At the ML-r2SCAN+rVV10 level, cubic Bi3Pr4 [I-43d] shows a formation energy per atom of -1.08 eV atom⁻¹.

At the ML-r2SCAN+U level, monoclinic AgMnO8Se2 [C2/m] shows a formation energy per atom of -0.96 eV atom⁻¹.

At the ML-r²SCAN level, trigonal AlPd2Sc3 [P-31m] shows a formation energy per atom of -0.74 eV atom⁻¹.

At the ML-r²SCAN level, triclinic P2Pd4Pt3 [P-1] shows a formation energy per atom of -0.41 eV atom⁻¹.

At the ML-r²SCAN level, triclinic Cu7Ga11SbY6 [P1] shows a formation energy per atom of -0.55 eV atom⁻¹.

According to ML-r2SCAN+rVV10, orthorhombic ordered Zr0.25Ti0.75O2 [Pca2_1] has a formation energy per atom of -3.48 eV atom⁻¹.

At the ML-r²SCAN level, Pt3Pd4Hg [Pmmm] shows a formation energy per atom of -0.05 eV atom⁻¹.

At the ML-r2SCAN+rVV10 level, Ba2GeSi [Amm2] shows a formation energy per atom of -0.61 eV atom⁻¹.